Machine-learning estimates, not calculations

compound; symmetry; system; method; remark; result
YF3; Pnma; Sb_int in the +5 charge state, orthorhombic; surrogate r2SCAN; -; migration barrier 2.46 eV
β-Si3N4; -; Br substituting for N paired with the Sc-on-Si substitution at nearest-neighbour distance; estimated HSE06; -; charge-neutral pair binding energy 3.78 eV
ZrO2; P42/nmc; +2 state of Sn(i), tetragonal; surrogate r2SCAN; -; migration barrier 1.82 eV
germanium; -; Pd on Ge's site next to interstitial K; surrogate HSE06; shallow levels aren't counted; energy of the +1/0 transition above the valence band top 0.18 eV
beta-Ga2O3; C2/m; K at a Ga site paired with a Mg atom occupying a Ga site; estimated HSE06; -; neutral binding energy 0.93 eV
hexagonal GeO2; -; Mo on Ge's site next to a vacancy of O; ML-predicted HSE06; -; energy gain upon Mo_Ge(+1) + v_O(0) → Mo_Ge–v_O(+1) 0.84 eV
bixbyite Y2O3; -; one Sb atom in place of a host Y atom adjacent to the Mg_Y substitutional defect; estimated HSE06; shallow levels aren't counted; location of ε(+1/-1) above the valence band edge 3.45 eV
monoclinic HfO2; P21/c; In substituting for Hf immediately neighbouring substitutional Hf on the O site; estimated HSE06; shallow levels aren't counted; E(+1/0) − E_VBM 3.92 eV
wurtzite AlN; -; Li atom at an interstitial site beside Fe at an Al site; ML-estimated HSE06; shallow levels aren't counted; 0/-1 thermodynamic level (from VBM) 5.52 eV
zinc-blende SiGe; -; Sn_Ge-O_i pair, an ordered alloy; ML-HSE06; -; binding energy (positive if they attract) (between neutral defects) 0.02 eV
LaAlO3; -; N interstitial in charge state +5, rhombohedral; ML-r2SCAN; -; activation energy for migration 2.21 eV
Hf0.5Zr0.5O2 in hafnia's polar orthorhombic form, with Hf and Zr in alternate (001) planes; -; N_O-V_Hf pair; estimated HSE06; shallow levels aren't counted; ε(-3/-5) − E_V 3.03 eV
3C-SiC; F-43m; complex of C substituting for Si and Se replacing a Si atom; ML-estimated HSE06; -; binding energy (positive if they attract) (C_Si(0) + Se_Si(+2) → C_Si–Se_Si(+2)) 0.12 eV
wurtzite GaN; -; Ge on Ga's site next to interstitial Na; surrogate HSE06; -; binding energy for E_F pinned at mid-gap -0.47 eV
hexagonal La2O3; -; P substituting for O beside C replacing a La atom; ML-estimated HSE06; shallow levels aren't counted; transition level below conduction band (-2/-4) 1.04 eV
diamond cubic Si; Fd-3m; Al occupying one Si site as a nearest neighbour of interstitial Cl; ML-predicted HSE06; -; Fermi-level-dependent binding energy at the conduction band's bottom 0.93 eV
2H-WS2; P63/mmc; complex of the As_W substitutional defect and substitutional Mn on the W site at nearest-neighbour separation; estimated HSE06; -; fixed-charge binding energy (q = -2) -0.55 eV
bulk 2H-MoS2; -; Zr on Mo's site next to interstitial K; ML-predicted HSE06; -; binding energy (attraction positive) for Zr_Mo(-2) + K_i(+1) → Zr_Mo–K_i(-1) 0.8 eV
SnO2; -; As atom at an interstitial site in charge state -1, rutile; ML-r2SCAN; -; hopping barrier for long-range diffusion 1.01 eV
BAs; F-43m; Be migration by the vacancy mechanism, zinc-blende, on B's site, paired with a vacancy of B, charge 0; estimated HSE06; -; rate-limiting migration barrier 3.61 eV
LiTaO3; R3c; +3 state of In atom at an interstitial site, rhombohedral; estimated r2SCAN; -; migration barrier 2.11 eV
cuprite Cu2O; -; Br_O-Ga_Cu pair; ML-predicted HSE06; -; pair binding energy (Br_O(-1) + Ga_Cu(0) → Br_O–Ga_Cu(-1)) 0.28 eV
SrTiO3; I4/mcm; -1 state of F_i, tetragonal; estimated r2SCAN; -; energy barrier for diffusion (excluding formation) 1.01 eV
rutile TiO2; P42/mnm; substitutional nitrogen on the oxygen sublattice paired with antimony at a titanium site; ML-predicted HSE06; -; energy lowering upon pairing, N_O(-1) + Sb_Ti(+1) → N_O–Sb_Ti(0) 0.18 eV